Surrogate-model predictions

surrogate HSE06 gives substitutional Ba on the Ga sublattice paired with a Cl_i interstitial in wurtzite GaN (remark: shallow levels aren't counted) a +1/0 thermodynamic level (from VBM) of 0.69 eV. ML-estimated HSE06 gives the Ti_Ga-Li_i pair in zinc-blende GaAs a pair binding energy (Ti_Ga(0) + Li_i(+1) → Ti_Ga–Li_i(+1)) of 0.05 eV. ML-HSE gives Li on Al's site next to interstitial vanadium (V, which isn't a vacancy) in alpha-Al2O3 (R-3c) a binding energy (positive if they attract) (Li_Al(-2) + vanadium_i(0) → Li_Al–vanadium_i(-2)) of 0.47 eV. ML-predicted HSE06 predicts that a nearest-neighbor pair of substitutional Sc on the Si sublattice and N substituting for Si in 4H-SiC has a binding energy (positive if they attract) (between neutral defects) of 2.58 eV. surrogate HSE06 gives the Ba_Zr-Ga_Zr pair in monoclinic ZrO2 (remark: shallow levels aren't counted) a -1/-3 ionization level above the VBM of 2.21 eV. estimated HSE06 predicts that Sn replacing a La atom beside I at an O site in hexagonal La2O3 (remark: shallow levels aren't counted) has a transition level below conduction band (+4/+2) of 4.6 eV. ML-estimated HSE06 predicts that a complex of In on the Al sublattice and Ag on the Al sublattice at nearest-neighbour separation in wurtzite AlN (remark: shallow levels aren't counted) has a CBM-referenced depth of ε(0/-1) of 4.37 eV. ML-HSE06 gives the C_Hf-Li_i pair in monoclinic HfO2 (P21/c) an association energy for C_Hf(-4) + Li_i(+1) → C_Hf–Li_i(-3) of 2.8 eV. ML-HSE06 gives interstitial Be next to interstitial Li in zinc-blende InP (remark: shallow levels aren't counted) a +3/+1 level below the conduction band minimum of 0.45 eV. ML-predicted HSE06 gives the Fe_Al substitutional defect and a single As atom replacing La side by side in rhombohedral perovskite LaAlO3 a binding energy of the pair in charge state +3 of 0.12 eV. surrogate HSE06 gives the Ga_Mo-O_S pair in bulk 2H-MoS2 an association energy for Ga_Mo(-3) + O_S(0) → Ga_Mo–O_S(-3) of 0.21 eV. estimated HSE06 predicts that Se replacing a C atom next to Sr at a C site in C (Fd-3m) has a binding energy (positive if they attract) (Se_C(+1) + Sr_C(-1) → Se_C–Sr_C(0)) of 5.21 eV. ML-estimated HSE06 predicts that Sc replacing a Si atom next to a V_N vacancy in beta-Si3N4 (P63/m) has a binding energy (positive if they attract) (Sc_Si(-1) + v_N(-2) → Sc_Si–v_N(-3)) of 0.12 eV. ML-HSE06 gives one Se atom in place of a host O atom with one As atom in place of a host O atom as its nearest neighbour in cubic In2O3 (remark: shallow levels aren't counted) an energy of the +3/+1 transition above the valence band top of 1.59 eV. ML-estimated HSE06 gives the C-on-Zr substitution directly beside Ti occupying one Hf site in Hf0.5Zr0.5O2 in hafnia's polar orthorhombic form, with Hf and Zr in alternate (001) planes a reaction energy gain for C_Zr(+1) + Ti_Hf(0) → C_Zr–Ti_Hf(+1) of 0.54 eV. ML-predicted HSE06 predicts that a Na_Cu substitution paired with a C atom at an interstitial site in cuprite Cu2O (remark: shallow levels aren't counted) has a -1/-2 level relative to the VBM of 1.95 eV.